Within ML-r²SCAN and r²SCAN+rVV10, KSmS2 (space group R-3m) is found to have a static dielectric constant of 11.6.
Sc2O2(TeO3) (space group No. 14) was studied in ML-r²SCAN+U, with HSE06's ε∞, where its static dielectric constant equals 13.7.
Within ML-r²SCAN and r²SCAN+rVV10, Cu2CrSe4 (space group No. 121) is found to have a static dielectric constant of 10.9.
Within ML-r²SCANh, Ti2Sn3O10 (space group No. 65) is found to have a static dielectric constant of 40.3.
Li2Sr2Ca2Ge2Te4S3 (space group No. 166) was studied in ML-r²SCAN+rVV10, where its static dielectric constant equals 44.1.
Within ML-r²SCAN and r²SCAN+rVV10, BaCaZnTe3 (space group No. 63) is found to have a static dielectric constant of 12.9.
HfTi7Pt8O32 (space group No. 2) was studied in ML-r²SCAN, where its static dielectric constant equals 30.8.
Pd2SnO6 (space group No. 162) was studied in ML-r²SCAN, where its static dielectric constant equals 14.1.